# Properties predicted by machine learning for possibly hypothetical materials

Task: estimate the ML-HSE06 with spin–orbit coupling result for the InAs0.3125P0.6875–In0.8125Ga0.1875As0.375P0.625 heterointerface, coherently strained to (001)-oriented InP (remark: this method failed a lab check).
Answer: ΔE_v (InAs0.3125P0.6875 relative to In0.8125Ga0.1875As0.375P0.625) 0.00 eV

Q: What does ML-HSE06 with spin–orbit coupling give for the GaAs0.375Sb0.625–In0.375Al0.1875Ga0.4375As0.6875P0.3125 heterointerface, coherently strained to (001)-oriented InP (remark: this method failed a lab check)?
A: The ΔE_v (GaAs0.375Sb0.625 relative to In0.375Al0.1875Ga0.4375As0.6875P0.3125) is 0.63 eV.

Task: estimate the ML-HSE06 with spin–orbit coupling result for the Cd0.125Zn0.875O–Al0.6875Ga0.3125N heterointerface, coherently strained to (0001)-oriented ZnO (remark: this method failed a lab check).
Answer: ΔE_v (Cd0.125Zn0.875O relative to Al0.6875Ga0.3125N) 0.43 eV

Q: What does ML-HSE06 with spin–orbit coupling give for the CdS–In0.3125Al0.1875Ga0.5As heterointerface, coherently strained to (110)-oriented InP (remark: this method failed a lab check)?
A: The ΔE_v (CdS relative to In0.3125Al0.1875Ga0.5As) is -1.40 eV.

Task: estimate the ML-HSE06 with spin–orbit coupling result for the In0.375Ga0.625As–Si0.125Ge0.875 heterointerface, coherently strained to (001)-oriented Si (remark: this method failed a lab check).
Answer: ΔE_v (In0.375Ga0.625As relative to Si0.125Ge0.875) -0.29 eV

Q: What does ML-HSE06 with spin–orbit coupling give for the In0.125Ga0.875As0.25Sb0.75–In0.25Al0.375Ga0.375As heterointerface, coherently strained to (001)-oriented GaSb (remark: this method failed a lab check)?
A: The ΔE_v (In0.125Ga0.875As0.25Sb0.75 relative to In0.25Al0.375Ga0.375As) is 0.44 eV.

Task: estimate the ML-HSE06 with spin–orbit coupling result for In0.8125Ga0.1875As0.875Sb0.125/AlAs0.8125Sb0.1875 on AlAs0.25Sb0.75(001) (remark: this method failed a lab check).
Answer: ΔE_v (In0.8125Ga0.1875As0.875Sb0.125 relative to AlAs0.8125Sb0.1875) 0.24 eV

Task: estimate the ML-HSE06 with spin–orbit coupling result for the ZnO–Mg0.125Cd0.25Zn0.625O heterointerface, coherently strained to (10−10)-oriented GaN (remark: this method failed a lab check).
Answer: ΔE_v (ZnO relative to Mg0.125Cd0.25Zn0.625O) 0.04 eV

Task: estimate the ML-HSE06 with spin–orbit coupling result for the In0.375Ga0.625As0.75P0.25–In0.5Ga0.5P heterointerface, coherently strained to (001)-oriented InP (remark: this method failed a lab check).
Answer: ΔE_v (In0.375Ga0.625As0.75P0.25 relative to In0.5Ga0.5P) 0.25 eV

Task: estimate the ML-HSE06 with spin–orbit coupling result for the In0.1875Ga0.8125As0.75P0.25–In0.25Ga0.75As0.1875P0.8125 heterointerface, coherently strained to (001)-oriented GaAs (remark: this method failed a lab check).
Answer: ΔE_v (In0.1875Ga0.8125As0.75P0.25 relative to In0.25Ga0.75As0.1875P0.8125) 0.25 eV

Task: estimate the ML-HSE06 with spin–orbit coupling result for the AlAs0.4375Sb0.5625–InP heterointerface, coherently strained to (001)-oriented GaSb (remark: this method failed a lab check).
Answer: ΔE_v (AlAs0.4375Sb0.5625 relative to InP) 0.29 eV

Task: estimate the ML-HSE06 with spin–orbit coupling result for the InAs–Zn0.8125Cd0.1875Se heterointerface, coherently strained to (110)-oriented InP (remark: this method failed a lab check).
Answer: ΔE_v (InAs relative to Zn0.8125Cd0.1875Se) 1.02 eV